Estimates for ideal, clean interfaces

compound & method & remark & result \\
\hline
tetragonal CuAu(001) with a rhombohedral PdCoO2(0001) overlayer & ML-predicted r2SCAN+rVV10 & - & interface separation energy 4.02 J m-2 \\
Sn(100)/CaWO4(001) (scheelite type) stack & ML-predicted r2SCAN+rVV10 & this method failed a lab check: a work of adhesion's change between two substrates & work of interfacial separation per unit area 0.32 J m-2 \\
tetragonal PbTiO3(100) with an orthorhombic HfSi(001) overlayer & ML-predicted r2SCAN+rVV10 & this method failed a lab check: work of separation & interface separation energy 1.69 J m-2 \\
Fd-3m ZnAl2O4(111) on Fm-3m K2Te(111) & ML-predicted r2SCAN+rVV10 & - & interface separation energy 1.66 J m-2 \\
Au(001) on BN(110) (zinc blende structure) & ML-predicted r2SCAN+rVV10 & this method failed its lab check & work of interfacial separation per unit area 0.8 J m-2 \\
monoclinic Nb6C5(11-1) with a monoclinic Pt6Si5(001) overlayer & ML-predicted r2SCAN+rVV10 & - & interface separation energy 3.46 J m-2 \\
I4/mmm TiAl3(001) on I4/mmm Rb2HgO2(101) & ML-predicted r2SCAN+rVV10 & this method failed a lab check: work of separation & interface separation energy 0.39 J m-2 \\
tetragonal BaNb4O6(001) with a fcc Ac(110) overlayer & ML-predicted r2SCAN+rVV10 & - & interface separation energy 2.26 J m-2 \\